{"formula": "Sm4Sc2O9", "sg": "C2/m", "xc": "ML-r²SCANh", "mass density [g/cm³]": 6.5}
{"formula": "NiWO3", "sg": "Pnma", "xc": "ML-r²SCAN+U", "mass density [g/cm³]": 9}
{"formula": "NdMo2Si2C", "sg": "P4/mmm", "xc": "ML-r²SCAN", "mass density [g/cm³]": 7.0}
{"formula": "Ba9Li6Ce3Nb2S29", "sg": "Imm2", "xc": "ML-r²SCAN+rVV10", "mass density [g/cm³]": 3.9}